Machine-learning estimates for possibly hypothetical materials (not calculations).

We ran ML-r²SCAN+U on FeTi$_{4}$As$_{6}$O$_{24}$ in P$\bar{1}$, #2 (remark: without LO-TO splitting) and found that its highest optical phonon frequency at Γ is 1011 cm⁻¹.

We ran ML-HSE06 on a (110)-oriented Sc$_{4}$Zr$_{2}$HfY$_{2}$Se$_{15}$ surface in I$\bar{4}$, #82 (from the bulk band edges) and found that its E$_{vac}$ − E$_{VBM}$ is 6.01 eV.

We ran ML-r²SCAN+rVV10 on the neutral V$_{\mathrm{Cu}}$ defect in Cu$_{2}$MnSbSe$_{4}$ in I$\bar{4}$2m, #121 (Cu-rich) and found that its energy of formation is 0.43 eV.

When the InSe(0001) (P6$_{3}$/mmc)/tetragonal Ga$_{2}$Te$_{5}$(121) interface is calculated with ML-r²SCAN+rVV10 with HSE06 band edges, the valence band step from Ga$_{2}$Te$_{5}$ to InSe is -0.02 eV.

We ran ML-r²SCAN on MoNb$_{4}$ZrSe$_{6}$S$_{2}$ in Cmmm, #65 and found that its intraband plasma frequency is 1.56 eV.

When Na5CaTaP4 in Cc is calculated with ML-HSE06, the formation enthalpy is -0.67 eV per atom.

When YPd3Au4 in Immm is calculated with ML-r²SCAN, the B$_{0}$ is 144 GPa.

We ran ML-r²SCAN on Rh$_{4}$La$_{2}$AgAs$_{4}$ in Pmmm, #47 and found that its B$_{0}$ is 131 GPa.